Estimates, from a fitted model

Columns: ML-estimated heat of formation [eV/atom]; ML-estimated shear modulus μ [gigapascals]; ML-estimated Debye temperature [K]
Ba₁.₇₆₄O₀.₂₅₂₉H₂.₂₇₆₁I | -1.33 16.1 190
Li₂PrGeOF₇ | -3.33 30.7 380
Sr11Al14O32 | -3.40 44.0 450
CaSn2Pt4 | -0.73 35.9 200
Ba₃N₂ | -0.67 13.7 160
K₄La₉ | 0.04 6.8 130
AuCu₂ | -0.07 43.2 260
Ca₅C₃ | -0.22 23.6 360